ML-r²SCAN with HSE06 band edges gives a film of CuS2 on ZnO(10-10) (remark: this method failed a lab check) a φBn of 0.57 eV.

ML-r²SCAN with HSE06 band edges predicts that a film of ScCu on AlGaN2(000-1) (remark: this method failed a lab check) has a φBn of 1.20 eV.